Estimates, from a fitted model

Columns: ML-estimated direct band gap [electron volts]; ML-estimated thermal conductivity [W/m·K]
TmNaSe2, 3.87 2.85
Cs5V6AgSe27 [P31c], 1.20 0.60
In2K3NO6, 4.02 1.57
SrHo3Tl3Se7, 2.12 0.87
Cd3Ga3Sb2As3, 0.58 2.98
Tl6ZnTe4, 0.63 0.390
Eu2C5O8, 2.72 3.16
KIn2Te3Br, 1.96 0.54